{"formula": "Y₆AsP₂Te₃", "sg": "C2/m, #12", "xc": "ML-HSE06 hybrid DFT", "predicted band gap [eV]": 0.00}
{"formula": "TiTa5S8", "sg": "P-1", "xc": "ML-HSE06 hybrid DFT", "predicted band gap [eV]": 0.00}
{"formula": "C₁₄H₁₅FeMgO₂", "sg": "P6₃/m, #176", "xc": "ML-HSE06 hybrid DFT", "predicted band gap [eV]": 3.16}
{"formula": "Rb2BaGeTe4", "sg": "P321", "xc": "ML-HSE06 hybrid DFT", "predicted band gap [eV]": 1.58}
{"formula": "RaSr₂F₆", "sg": "P-31m, #162", "xc": "ML-HSE06 hybrid DFT", "predicted band gap [eV]": 8.18}
{"formula": "HfTi₄Te₁₀", "sg": "P-3m1, #164", "xc": "ML-HSE06 hybrid DFT", "predicted band gap [eV]": 0.00}
{"formula": "LaLuSe₂", "sg": "R-3m, #166", "xc": "ML-HSE06 hybrid DFT", "predicted band gap [eV]": 0.00}
{"formula": "CrAs", "sg": "Pnma", "xc": "ML-HSE06 hybrid DFT", "predicted band gap [eV]": 0.00}
{"formula": "Ca₂Nd₃Mg₂AlFeS₁₁", "sg": "P6₃, #173", "xc": "ML-HSE06 hybrid DFT", "remark": "4f levels left out", "predicted band gap [eV]": 2.63}
{"formula": "YBi2Cu2O4S2", "sg": "I4/mmm", "xc": "ML-HSE06 hybrid DFT", "predicted band gap [eV]": 0.00}
{"formula": "LaZnPb", "sg": "P6₃mc, #186", "xc": "ML-HSE06 hybrid DFT", "predicted band gap [eV]": 0.00}
{"formula": "GaF₃", "sg": "Pnma, #62", "xc": "ML-HSE06 hybrid DFT", "predicted band gap [eV]": 7.60}
{"formula": "La₃SbO₇", "sg": "Pnma, #62", "xc": "ML-HSE06 hybrid DFT", "predicted band gap [eV]": 4.63}
{"formula": "AgAlTe2", "sg": "P-4m2", "xc": "ML-HSE06 hybrid DFT", "predicted band gap [eV]": 1.47}
{"formula": "Ga₂Ge₂S₇", "sg": "Imm2, #44", "xc": "ML-G0W0 with spin-orbit coupling", "predicted band gap [eV]": 2.93}
{"formula": "Zn5Te4S", "sg": "R3m", "xc": "ML-HSE06 hybrid DFT", "predicted band gap [eV]": 1.46}
{"formula": "Ba₃Ta₄In₆O₁₅", "sg": "Cmcm, #63", "xc": "ML-HSE06 hybrid DFT", "predicted band gap [eV]": 0.00}
{"formula": "Cs2NaCuIrF8", "sg": "Fm-3m", "xc": "ML-HSE06 hybrid DFT", "predicted band gap [eV]": 1.77}
{"formula": "Ta₃BiPbSe₂S₇", "sg": "Amm2, #38", "xc": "ML-HSE06 hybrid DFT", "predicted band gap [eV]": 0.00}
{"formula": "Na₂GaF₅", "sg": "P-1, #2", "xc": "ML-HSE06 hybrid DFT", "predicted band gap [eV]": 8.14}
{"formula": "Cs₅VInSe₆", "sg": "I-4c2, #120", "xc": "ML-HSE06 hybrid DFT", "predicted band gap [eV]": 1.92}
{"formula": "RbSeH", "sg": "R3m", "xc": "ML-HSE06 hybrid DFT", "predicted band gap [eV]": 3.69}
{"formula": "Na₇VFe₁₄SbO₃₃", "sg": "Cc, #9", "xc": "ML-HSE06 hybrid DFT", "predicted band gap [eV]": 1.61}
{"formula": "Gd₂ZnO₄", "sg": "C2/m, #12", "xc": "ML-HSE06 hybrid DFT", "predicted band gap [eV]": 4.43}
{"formula": "In₃Te₂", "sg": "P2/m, #10", "xc": "ML-HSE06 hybrid DFT", "predicted band gap [eV]": 0.00}
{"formula": "Cd12COP6", "sg": "R-3", "xc": "ML-HSE06 hybrid DFT", "predicted band gap [eV]": 0.32}
{"formula": "Ca₅As₂Ir₅Ru₁₂", "sg": "R3m, #160", "xc": "ML-HSE06 hybrid DFT", "predicted band gap [eV]": 0.00}
{"formula": "Cd₃HSe₂Br", "sg": "P222₁, #17", "xc": "ML-HSE06+D3", "predicted band gap [eV]": 2.07}
{"formula": "Pb₅TeS₄", "sg": "I4/m, #87", "xc": "ML-HSE06 hybrid DFT", "predicted band gap [eV]": 0.97}
{"formula": "BaCuPO₃N", "sg": "Pnma, #62", "xc": "ML-HSE06 hybrid DFT", "predicted band gap [eV]": 3.16}
{"formula": "LiSn₂Te₃", "sg": "R-3m, #166", "xc": "ML-HSE06 hybrid DFT", "predicted band gap [eV]": 0.00}
{"formula": "MnPdTeO₆", "sg": "P-31c, #163", "xc": "ML-HSE06 hybrid DFT", "predicted band gap [eV]": 2.78}